Estimates for ideal, clean interfaces

Task: estimate the estimated r2SCAN+rVV10 result for a film of orthorhombic LaRh(010) on tetragonal Ni₂B(101).
Answer: work of separation 3.06 J/m^2

Task: estimate the estimated r2SCAN+rVV10 result for Fm-3m ThO2(110) on P-3m1 La2O2Se(01-11).
Answer: work of separation 0.86 J/m^2